Properties predicted by machine learning for materials that may not exist.

Compound	Space group	Theory	Mean electron effective mass [electron masses]
Na3AcBi2S6	C2/m	ML-r2SCAN	0.6
Ag2CeTl2S4	C2/m, no. 12	ML-r2SCAN+rVV10	29
Cs6MnTaSe8	F-43m	ML-r2SCAN	4
ordered Cd$_{0.8}$Zn$_{0.2}$Te	No. 160	ML-r2SCAN+rVV10	0.11